Estimated by a model fitted to DFT

* Ru (10-10) deposited on ZrPtGe (001): ML-predicted r²SCAN+rVV10 work of interfacial separation 4.24 J m⁻²
* Cu2CdSiTe4 (103) deposited on LiI (110): ML-predicted r²SCAN+rVV10 work of interfacial separation 0.26 J m⁻²